{"compound": "BiKP2S6", "space_group": "P21", "method": "ML-r2SCANh", "formation energy per atom [eV per atom]": -0.64}